Neural-network predictions for materials that may not exist:

Ba6SrGe9O25 (space group P-43n) / ML-r2SCAN0 / electronic dielectric constant: 2.72
ZrCuSn (space group F-43m) / ML-r²SCAN / predicted E_gap: 0.00 eV
FeSrAsO5 (space group C2/c) / ML-HSE / predicted E_gap: 3.65 eV
Zn2Pd3Mn (space group Cmmm), (010) surface plane / ML-r²SCAN / E_surf: 1.53 J/m2
amorphous indium gallium tin oxide (In0.59Ga0.3Sn0.11O1.555) / ML-r2SCAN+rVV10 (remark: a learned potential made the glass) / energy of formation ΔEf: -1.84 eV atom⁻¹
TiNiAs2 (space group Pnma) / ML-r2SCAN, quasi-harmonic to first order / r²SCAN orientation-averaged coefficient of linear thermal expansion at 300 K: 12.3 ppm/K
In2Sr3O5F2 (space group I4/mmm) / ML-HSE / predicted E_gap: 3.23 eV
C12H12CuI4O4 (space group R3m) / ML-r2SCAN+rVV10 / electron band mass: 13.2 m0
CaLa3Ge3B12Pd (space group R3m) / ML-r²SCAN / ΔHf: -0.51 eV atom⁻¹
monolayer GaSe on Cu3Au(111) / ML-r2SCAN+rVV10 / Wad (unrelaxed): 0.56 J/m2
CdPbRb2Br4F2 (space group Pm) / ML-HSE / predicted E_gap: 4.11 eV
BaRhPdInSn (space group P4/nmm), (110) surface / ML-r²SCAN / E_surf: 0.87 J/m2
La6Cu5Al (space group Cmmm), neutral La vacancy, La-rich / ML-r²SCAN / formation energy: 1.62 eV
Ge3Si2O(PO4)6 (space group P-31c), neutral P vacancy, P-rich / ML-r²SCAN / formation energy: 12.89 eV
MgGeN2 (space group R-3m), (01-18) surface plane / ML-r²SCAN / E_vac − E_VBM: 4.78 eV
NbHf2Co2N5 (space group P-3m1), (01-12) surface plane / ML-r²SCAN / vacuum work function: 3.34 eV
MoNiO4 (space group I-4) / ML-r2SCAN+U / ΔHf: -1.65 eV atom⁻¹
Ti2In2O7 (space group C2/m), nitrogen substituting for oxygen / ML-HSE (remark: further charges may be stable) / ε(0/-) − Ev: 2.13 eV
Sr2(ClO2)4·7H2O (space group C2/c) / ML-HSE / predicted E_gap: 4.55 eV
Mg3Zn12SnSe16 (space group I-43m), neutral Mg vacancy, Mg-rich / ML-r2SCAN+rVV10 / formation energy: 2.60 eV
Tl/α-Ga2O3(0001) contact / ML-r2SCAN with HSE06 band edges (remark: this method failed a lab check) / electron barrier height: 1.49 eV
ScIr/ZnO(000-1) contact / ML-r2SCAN with HSE06 band edges (remark: this method failed a lab check) / electron barrier height: 0.14 eV
YF3(010)/MoSe2(0001) heterojunction, lattice match 2 / ML-r2SCAN+rVV10 with HSE06 band edges / band offset VBM(YF3) − VBM(MoSe2): -5.42 eV
NbRh3 on ZnO(000-1) / ML-r2SCAN with HSE06 band edges (remark: this method failed a lab check) / electron barrier height: 0.11 eV